Provenance: each value below was estimated by a machine-learned model emulating the named method, and none was calculated or measured. Some random noise has been added.

Next is a single N interstitial where Ni3Ge meets Si(110) (remark: an idealized interface), where ML-predicted r2SCAN puts the segregation energy at -1.8 eV.
The ML-predicted r2SCAN functional places the dopant segregation energy for the Cl_i defect at the interface of TiCu (relaxed from COD 1524654) on Si(001) (remark: an idealized interface) at -3.77 eV.
Estimated segregation energy (minimum dopant energy over interface sites minus its energy within the semiconductor) for one Nb atom in an interstitial position at the Yb/Si(001) interface (remark: an idealized interface) (ML-predicted r2SCAN): about -1.19 eV.
Here the film-substrate work of separation (including relaxation, with the impurity remaining on the surface where it is more stable) for K(110) on TiN(110) (rock salt structure) with C at a dose of 6.2e14 cm^-2 where the two meet (remark: not checked against measurements) is given by ML-predicted r2SCAN as 0.7 J/m2.
For Fe(110) in contact with PdCoO2(01-12) (delafossite structure) across an interface containing Cr at a coverage of 0.13 ML (remark: this method has passed no lab check, and failed one on pairs that react), the relaxed adhesion energy (work per area to split the interface, minimized over which surface keeps the impurity) expected from ML-predicted r2SCAN+rVV10 is 3.45 J/m2.
For reference, the ML-predicted r2SCAN relaxed adhesion energy (work per area to split the interface, minimized over which surface keeps the impurity) for a layer of Al3Sc(111) on a substrate of TaN(001) (rock salt structure) with 7.6 atoms of H per square nanometre sandwiched between them (remark: not checked against measurements) is 1.1 J/m2.
According to ML-predicted r2SCAN, the best-site segregation energy (interface minus semiconductor interior) for the Bi_Si substitutional defect placed at the Ti (hcp)-on-Si(001) interface (remark: an idealized interface) equals -1.4 eV.
The entry for Ba occupying one Ge site next to the Cu-on-Si substitution in SiGe (F-43m) (remark: all defects neutral) records the ML-predicted HSE06 pair binding energy as about 1.77 eV.
